{"formula": "β-AlIn0.25Ga0.75O3/β-Al1.25In0.25Ga0.5O3 on β-Al1.25Ga0.75O3(−201)", "xc": "an ML model of a dielectric-dependent hybrid+SOC", "remark": "this method failed a lab check", "valence-band edge of β-AlIn0.25Ga0.75O3 above that of β-Al1.25In0.25Ga0.5O3 [eV]": 0.07}
{"formula": "junction between CaSn0.5Ge0.5O3 and Ba0.5Ca0.5TiO3, pseudomorphic on BaTiO3(001)", "xc": "an ML model of a dielectric-dependent hybrid+SOC", "remark": "this method failed a lab check", "valence-band edge of CaSn0.5Ge0.5O3 above that of Ba0.5Ca0.5TiO3 [eV]": -0.74}
{"formula": "junction between Ba0.5Pb0.5Hf0.75Ti0.25O3 and Ba0.5Ca0.5Zr0.25Hf0.75O3, pseudomorphic on Sr0.5Pb0.5Zr0.75Ti0.25O3(001)", "xc": "an ML model of a dielectric-dependent hybrid+SOC", "remark": "this method failed a lab check", "valence-band edge of Ba0.5Pb0.5Hf0.75Ti0.25O3 above that of Ba0.5Ca0.5Zr0.25Hf0.75O3 [eV]": 0.98}
{"formula": "NaTaO3/LaAl0.25Sc0.75O3 on BaSn0.5Ti0.5O3(001)", "xc": "an ML model of a dielectric-dependent hybrid+SOC", "remark": "this method failed a lab check", "valence-band edge of NaTaO3 above that of LaAl0.25Sc0.75O3 [eV]": 0.00}